Surrogate-model predictions for real and hypothetical materials (not first-principles results).

ML-r2SCAN run on orthorhombic CuIr₄Al (Pmmm, #47) finished: elastic tensor component C33 = 449 GPa
ML-r2SCAN run on tetragonal Ga₅Hf₅Si₉Ge (P-4, #81) finished: elastic tensor component C33 = 200 GPa
ML-r2SCAN+rVV10 and r2SCAN run on orthorhombic SnCu₂SrSe₄ (Ama2, #40) finished: elastic tensor component C33 = 92 GPa
ML-r2SCAN+U run on orthorhombic Fe₆In₃Ba₆Sb₈O₁₆ (Cmme, #67) finished: elastic tensor component C33 = 114 GPa
ML-r2SCAN run on monoclinic Cu₃MgAs (C2/m, #12) finished: elastic tensor component C33 = 139 GPa
ML-r2SCAN+rVV10 and r2SCAN run on orthorhombic BaTe₃S₃ (Ibam, #72) finished: elastic tensor component C33 = 52 GPa
ML-r2SCAN run on orthorhombic LaMg₂Hf (Cmcm, #63) finished: elastic tensor component C33 = 82 GPa
ML-r2SCAN+rVV10 run on orthorhombic Ga₂CaTe₂Se₂ (Cccm, #66) finished: elastic tensor component C33 = 54 GPa
ML-r2SCAN run on tetragonal BaPd₂Mn (P4/mmm, #123) finished: elastic tensor component C33 = 96 GPa
ML-r2SCAN run on rhombohedral Ni₃Ti₄Y₁₂CaS₁₇ (R3, #146) finished: elastic tensor component C33 = 154 GPa
ML-r2SCAN+U run on tetragonal SnCrF₄ (I4₁md, #109) finished: elastic tensor component C33 = 79 GPa
ML-r2SCAN run on SbSi (P4/nmm) finished: elastic tensor component C33 = 55 GPa
ML-r2SCAN run on monoclinic Ag₂PdY₈ (C2/m, #12) finished: elastic tensor component C33 = 83 GPa
ML-r2SCAN run on monoclinic Y₆AlC₄ (P2₁/m, #11) finished: elastic tensor component C33 = 141 GPa
ML-r2SCAN+rVV10 run on monoclinic Na₅Po₆ (C2/m, #12) finished: elastic tensor component C33 = 35 GPa
ML-r2SCAN run on Li28Ta9Ni29Pt3 (I4/mmm) finished: elastic tensor component C33 = 121 GPa
ML-r2SCAN run on hexagonal GaCr₂B (P6₃/mmc, #194) finished: elastic tensor component C33 = 264 GPa
ML-r2SCAN+U run on monoclinic Co₂K₇O₆ (Cc, #9) finished: elastic tensor component C33 = 55 GPa
ML-r2SCAN run on monoclinic Y₆P₂LiS₃ (C2/m, #12) finished: elastic tensor component C33 = 131 GPa
ML-r2SCAN run on hexagonal SnTi₄GeN₂ (P-6m2, #187) finished: elastic tensor component C33 = 285 GPa
ML-r2SCAN run on tetragonal Fe₂YSiAs (I4mm, #107) finished: elastic tensor component C33 = 179 GPa
ML-r2SCAN run on rhombohedral Al₁₀YLa₄Sr (R-3m, #166) finished: elastic tensor component C33 = 124 GPa
ML-r2SCAN run on monoclinic Sn₈Ba₃Pd₄ (C2/m, #12) finished: elastic tensor component C33 = 92 GPa
ML-r2SCAN run on orthorhombic RuNi₃ (Immm, #71) finished: elastic tensor component C33 = 386 GPa
ML-r2SCAN+U run on triclinic WAuCo₂O₆ (P1, #1) finished: elastic tensor component C33 = 156 GPa
ML-r2SCAN run on LaNiPdSnPt (P4/nmm) finished: elastic tensor component C33 = 167 GPa
ML-r2SCAN run on hexagonal GaCr₃O₂ (P6₃/mmc, #194) finished: elastic tensor component C33 = 221 GPa
ML-r2SCAN run on Sn4Se (P-421c) finished: elastic tensor component C33 = 58 GPa
ML-r2SCAN run on tetragonal Co₄LaGe₆ (I-42m, #121) finished: elastic tensor component C33 = 253 GPa
ML-r2SCAN run on orthorhombic PdK₂BrF₃ (Amm2, #38) finished: elastic tensor component C33 = 43 GPa
ML-r2SCAN run on hexagonal Sn₃Rh₉Dy₃Si₂ (P-62m, #189) finished: elastic tensor component C33 = 256 GPa
ML-r2SCAN run on TiMnSb4 (C2/m) finished: elastic tensor component C33 = 111 GPa